Learned estimates of DFT results.

With ML-r2SCAN+U and HSE06, we obtain for RuMnSr₄O₈ in Cmmm, #65 a static dielectric constant of 19. With ML-r2SCAN+rVV10, we obtain for PbNb₅TiTe in Pmm2, #25 a bulk modulus of 161 GPa. With ML-r²SCAN, we obtain for C₁₅H₉I₂N in P-1, #2 an electronic permittivity of 3.5. Calculations on GaPd₃Mn₂ in Cmmm, #65 with ML-r²SCAN yield a formation energy of -0.6 eV/atom. Calculations on amorphous Ba₅₂Al₂₁Ta₂₁Ti₆ alloy with ML-r²SCAN (remark: a learned potential made the glass; the modulus is about 15% above a fully relaxed glass's) yield a Young's modulus of 22 GPa. With ML-r2SCAN+rVV10, we obtain for the α-Li₃N(10-10)/hexagonal MoSe₂(0001) interface (remark: this method failed a lab check) a work of separation of 0.5 J/m². Calculations on the face-centered cubic Ac(110)/cubic K₂Se(110) interface with ML-r2SCAN+rVV10 (remark: this method failed a lab check) yield a work of separation of 0.6 J/m². With ML-r²SCAN, we obtain for AuAlF₆ in P4₁2₁2, #92 an estimated band gap of 2.4 eV. Calculations on the HfRh–AlN(10-10) interface with ML-r2SCAN with HSE06 band edges (remark: this method failed a lab check) yield an electron barrier of 2.6 eV. With ML-r2SCANh, we obtain for CsPO₃ in P2₁/c, #14 an estimated band gap of 6.7 eV. Calculations on the Re(0001)/HfO₂(−111) (baddeleyite type) interface with ML-r2SCAN+rVV10 with HSE06 band edges yield an electron barrier of 2.0 eV. Calculations on the (11-23) surface of Sc4SiON2 in P63/mmc with ML-r²SCAN yield a surface energy of 1.6 J/m2. Calculations on MnZrF₆·5H₂O in C2, #5 with ML-PBEsol+U (remark: without LO-TO splitting) yield a highest zone-center phonon of 3617 cm-1. Calculations on interstitial Y in Na2LaYS4Br4 in Pm with ML-r2SCAN+rVV10 with HSE06 band edges (remark: further charges may be stable) yield a transition level above valence band (0/-1) of 2.3 eV. Calculations on TaSnGdO₆ in P2₁/c, #14 with ML-r²SCAN yield an electron effective mass of 1.0 m_e. With ML-r2SCANh, we obtain for Ba₂As₂TeO₉ in P-1, #2 an estimated band gap of 4.9 eV.